# Values estimated by a neural network for materials that may not exist

When vanadium-site silicon (Si_V) in silver vanadium oxide (Ag2V4O11) in C2/m, No. 12 is calculated with ML-DD-RSH-CAM (remark: further charges may be stable), the ε(0/+1) − E_v is 0.64 eV. When barium-site lanthanum (La_Ba) in Ba2SiC4 in P2_1/c, No. 14 is calculated with ML-HSE06 (remark: further charges may be stable), the ε(0/+1) − E_v is 1.31 eV. When a native arsenic interstitial (As_i) in potassium sodium copper arsenide (KNa3Cu2As2) in Pm, No. 6 is calculated with ML-r2SCAN with HSE06 band edges (remark: further charges may be stable), the ε(0/+1) − E_v is 0.23 eV. We ran ML-HSE06 on zinc-site indium (In_Zn) in Zn13Se10S3 in F-43m, No. 216 (remark: further charges may be stable) and found that its ε(0/+1) − E_v is 2.44 eV. When F on Se's site in GeAsSe in C2/m is calculated with ML-DD-RSH-CAM (remark: further charges may be stable), the ε(0/+1) − E_v is 0.58 eV. When sulfur-site barium (Ba_S) in boron thiophosphate (BPS4) in I222, No. 23 is calculated with ML-DD-RSH-CAM (remark: further charges may be stable), the ε(0/+1) − E_v is 1.99 eV. We ran ML-r2SCAN with HSE06 band edges on interstitial H in SrCuTeF in P4/nmm (remark: further charges may be stable) and found that its ε(0/+1) − E_v is 0.58 eV. When scandium-site titanium (Ti_Sc) in barium scandium oxide (Ba3Sc4O9) in R-3m, No. 166 is calculated with ML-HSE06 (remark: further charges may be stable), the ε(0/+1) − E_v is 3.86 eV. When Sb on Sn's site in SnTe in Pnma is calculated with ML-HSE06 (remark: further charges may be stable), the ε(0/+1) − E_v is 0.47 eV. We ran ML-HSE06 on lanthanum-site magnesium (Mg_La) in LHO (La2Hf2O7) in Fd-3m, No. 227 (remark: further charges may be stable) and found that its ε(0/+1) − E_v is 0.60 eV. When tellurium-site nitrogen (N_Te) in strontium tellurate (SrTeO4) in I4_1/a, No. 88 is calculated with ML-DD-RSH-CAM (remark: further charges may be stable), the ε(0/+1) − E_v is 3.17 eV. We ran ML-r2SCAN with HSE06 band edges on an oxygen antisite on the gallium site (O_Ga) in silver gallium aluminum oxide (Ag2GaAlO4) in I-4, No. 82 (remark: further charges may be stable) and found that its ε(0/+1) − E_v is 0.81 eV.